Predictions of a model fitted to DFT for possibly hypothetical materials (not simulated directly):

[ML-r2SCAN+rVV10] monolayer ZrNCl on ZrSiS: unrelaxed W_sep = 0.24 J/m2
[ML-r2SCAN+rVV10] molybdenum ditelluride monolayer on a silver(111) electrode: unrelaxed W_sep = 0.78 J/m2
[ML-r2SCAN+rVV10] tin monoxide monolayer on a titanium(0001) electrode: unrelaxed W_sep = 1.74 J/m2
[ML-r2SCAN+rVV10] h-BN monolayer on a nickel(100) electrode: unrelaxed W_sep = 0.83 J/m2
[ML-r2SCAN+rVV10] monolayer MoSSe (Se side down) on Au(111): unrelaxed W_sep = 0.63 J/m2
[ML-r2SCAN+rVV10] monolayer MoTe2 on Sb(0001): unrelaxed W_sep = 0.27 J/m2
[ML-r2SCAN+rVV10] molybdenum disulfide monolayer on a zirconium nitride (100) electrode: unrelaxed W_sep = 1.27 J/m2
[ML-r2SCAN+rVV10] monolayer Bi2Se3 on TiC(100): unrelaxed W_sep = 0.43 J/m2
[ML-r2SCAN+rVV10] monolayer PtS2 on Nb(110): unrelaxed W_sep = 5.05 J/m2
[ML-r2SCAN+rVV10] monolayer InSe on Re(0001): unrelaxed W_sep = 2.33 J/m2
[ML-r2SCAN+rVV10] zirconium triselenide monolayer on a zirconium silicon selenide electrode: unrelaxed W_sep = 0.34 J/m2
[ML-r2SCAN+rVV10] monolayer Bi2Se3 on ZrSiTe: unrelaxed W_sep = 0.26 J/m2
[ML-r2SCAN+rVV10] h-BN monolayer on a cobalt disilicide (110) electrode: unrelaxed W_sep = 0.32 J/m2
[ML-r2SCAN+rVV10] zirconium diselenide monolayer on a titanium disulfide electrode: unrelaxed W_sep = 0.24 J/m2
[ML-r2SCAN+rVV10] palladium diselenide monolayer on a rhodium(111) electrode: unrelaxed W_sep = 2.66 J/m2
[ML-r2SCAN+rVV10] tungsten disulfide monolayer on a nickel(111) electrode: unrelaxed W_sep = 1.23 J/m2